Surrogate-model predictions

TiAlN<sub>2</sub>(001) [rock salt (100)] on top of TiSi<sub>2</sub>(010) [Cmcm]
functional: ML-r2SCAN+rVV10
work of interfacial separation: 2.88 J m⁻²

NaMgF<sub>3</sub>(001) on top of Ga<sub>2</sub>AsP(112) [zincblende (110)]
functional: ML-r2SCAN+rVV10
work of interfacial separation: 0.84 J m⁻²

F-43m GaAs(100) on Cmcm AgCuS(010)
functional: ML-r2SCAN+rVV10
work of interfacial separation: 1.69 J m⁻²

InGaSb<sub>2</sub>(100) [zincblende (110)] on top of BaSrTi<sub>2</sub>O<sub>6</sub>(100) [perovskite (110)]
functional: ML-r2SCAN+rVV10
work of interfacial separation: 0.78 J m⁻²

PtGe<sub>2</sub>(110) on top of TlInTe<sub>2</sub>(100)
functional: ML-r2SCAN+rVV10
remark: this method failed a lab check: work of separation
work of interfacial separation: 0.57 J m⁻²

Be(0001) on top of IrGe<sub>4</sub>(0001)
functional: ML-r2SCAN+rVV10
work of interfacial separation: 2.72 J m⁻²

MnPd(110) on top of Mg<sub>3</sub>BN<sub>3</sub>(10-10)
functional: ML-r2SCAN+rVV10
remark: this method failed a lab check: work of separation
work of interfacial separation: 1.74 J m⁻²

Pnma GdGaO3(001) on R-3m Sr3V2O8(01-12)
functional: ML-r2SCAN+rVV10
work of interfacial separation: 1.76 J m⁻²

Fm-3m HoAs(100) on I4/mmm Pa(101)
functional: ML-r2SCAN+rVV10
work of interfacial separation: 2.19 J m⁻²

NiMnSb(110) on top of CdGeAs<sub>2</sub>(101)
functional: ML-r2SCAN+rVV10
remark: this method failed a lab check: work of separation
work of interfacial separation: 1.33 J m⁻²

TaSi<sub>2</sub>(0001) on top of Ag<sub>2</sub>F(10-10)
functional: ML-r2SCAN+rVV10
work of interfacial separation: 2.34 J m⁻²

Ti<sub>5</sub>Te<sub>4</sub>(110) on top of PdCoO<sub>2</sub>(0001)
functional: ML-r2SCAN+rVV10
work of interfacial separation: 2.96 J m⁻²